Within ML-r²SCAN, ZrFeSi4 (P-6m2) is found to have a current spin polarisation P of 7 %. Within ML-r²SCAN, WCoMg6 (Fd-3m, No. 227) is found to have a current spin polarisation P of 20 %.